At the ML-r2SCAN level, the interchange of one Li atom and one As atom in lithium metaarsenate [#2] (charge: 0) shows an energy cost of swapping two nearby atoms of 3.59 eV.

At the ML-r2SCAN+rVV10 level, Fm-3m ZrB12(100) on P6/mmm YCu5(10-10) (remark: this method failed a lab check) shows an interface separation energy of 3.49 J/m^2.

According to ML-r2SCAN, Pd2Ga on Ge(001) has an interfacial energy of 0.67 J/m^2.

At the ML-r2SCAN level, the (10-11) face of SrZr2Co3 intermetallic [#164] shows a WF of 2.88 eV.

According to ML-r2SCAN, LiSrAsO4 [#33] has an ion-clamped dielectric constant of 2.84.

At the ML-HSE06 level, the (013) surface of Ca5La2O8 [Immm] (from the bulk band edges) shows an E_vac − E_VBM of 4.69 eV.

According to ML-GW (G0W0 from HSE06), Rb3Te2Au [P1] has a predicted band gap of 3.52 eV.

According to ML-r2SCAN+rVV10, the (110) face of silver zinc aluminum selenide AgZn2AlSe4 [#121] has an E_vac − E_VBM of 6.02 eV.

According to ML-r2SCAN with HSE06 band edges, VPd3 on AlGaSb2(001) (remark: this method failed a lab check) has a Schottky barrier height for electrons of 0.54 eV.

At the ML-r2SCAN level, the strontium magnesium manganese hydride SrMg2MnH10 [#142] shows a G-modulus of 36.0 GPa.

At the ML-r2SCAN level, KLiTmBr5 [P21/c] (remark: without LO-TO splitting) shows a highest Γ-point phonon frequency of 291 cm-1.

At the ML-r2SCAN+U level, the chromium tin molybdenum fluoride Cr8SnMo7F48 [#148] (remark: without LO-TO splitting) shows a highest Γ-point phonon frequency of 649 cm-1.